{"compound": "C10H8N4O3S", "space_group": "P21", "method": "ML-DFT-HSE06", "electronic permittivity": 2.98}
{"compound": "Ba3Al2O6", "space_group": "P2_1", "method": "ML-DFT-HSE06", "electronic permittivity": 3.09}